Surrogate-model predictions

Crystal & Theory & Remark & W_sep [J/m2] \\
\hline
Pm-3m ScPt(110) on P63/mmc CaIn2P2(10-10) & ML-r2SCAN+rVV10 & this method failed a lab check: work of separation & 1 \\
Fm-3m ScSb (100)/R-3m CuAlO₂ (01-12) & ML-r2SCAN+rVV10 & this method failed a lab check: work of separation & 0.8 \\
P3₁21 Te (10-10)/Fd-3m ZnCr₂O₄ (100) & ML-r2SCAN+rVV10 & - & 0.5 \\
I4/mcm Fe₂B (101)/F-43m TiPtGe (110) & ML-r2SCAN+rVV10 & this method failed a lab check: work of separation & 3.8 \\
Fm-3m Co2MnGa(100) on R-3c LaCuO3(01-12) & ML-r2SCAN+rVV10 & - & 5.3 \\
Fd-3m HfMo₂ (110)/Fd-3m Si (110) & ML-r2SCAN+rVV10 & this method failed a lab check: work of separation & 4.6 \\
R-3 CaSnO₃ (10-14)/P-43m Cu₃NbSe₄ (110) & ML-r2SCAN+rVV10 & - & 1 \\
Pnma NdBO₃ (011)/Fdd2 PdF₄ (010) & ML-r2SCAN+rVV10 & - & 2.1 \\